Estimates, from a fitted model

For each compound: ML-estimated E_g [electronvolts]; ML-estimated average atomic volume [Å³]; ML-estimated relative permittivity
Fe2Bi3P3O15 = 2.28, 12.8, 17.4
AlPbClO2 = 4.03, 17.5, 16.1
Cs2LiTaS4 = 3.35, 31, 6.9
Sr2Cr0.98B0.02WO6 = 0.72, 12.1, 20.8
In1.93Ga0.07HgSe4 = 1.40, 28, 13.2
Ag0.15Cu1.45Zn1.25Sn0.98Se4 (I-4) = 1.02, 23, 12.2
NaBiTi2S6 = 1.06, 21, 42.9
Na2ZnTe2 = 2.54, 29, 10.8
Yb2AlGaAs4 = 0.90, 23, 17.0
AlCd0.25AgHg0.75Te3 = 1.26, 31, 12.7
Cs2Fe(SO4)2 = 3.21, 16.6, 6.6
Ba0.98B2Bi0.02O4 (P21) = 5.25, 13.6, 7.5
Mn0.08Mg0.92SiO3 = 5.84, 10.3, 7.1
RbNdGeSe4 = 2.29, 30, 11.4
Hg3Te2ICl = 2.30, 32, 16.4
Pd0.95Pt0.05S2 = 0.69, 18.9, 15.2
RuSeO5 = 1.39, 13.0, 11.3
NaInS1.15Se0.85 = 2.62, 22, 14.3
Hg0.38Be0.62Se = 1.97, 21, 13.2
La0.26Y0.74H3 = 2.34, 10.2, 19.6
SrCuBiS3 (Pnma) = 1.24, 23, 29.1
CaMg1.72Zn0.28N2 = 2.96, 13.5, 14.9
Ba2MgN2 = 1.22, 22, 29.9
SrAg2SnTe4 (I222) = 0.80, 31, 16.1
ErBa2GaO5 = 4.77, 16.4, 15.4
Be4B4H2O11 = 7.70, 8.6, 5.3
LiSc0.45B2.55O5 = 6.42, 9.9, 6.8
ZnW0.83Mo0.17O4 = 3.41, 11.4, 15.8
BeSn3TeSe6 = 1.28, 28, 15.3
K2HfTeO6 = 3.74, 13.0, 18.3
InSb0.54As0.46 = 0.11, 31, 15.8
TbSr6Cd3As6P = 1.01, 27, 18.2